crystal  symmetry  system  functional  ionization potential [eV]
LiTl<sub>3</sub>S<sub>4</sub>  P4/mcc  (110) surface plane  ML-r2SCAN+rVV10  5.00
SrHgI<sub>4</sub>  I4<sub>1</sub>/a  (110) surface plane  ML-DFT (r2SCAN)  6.53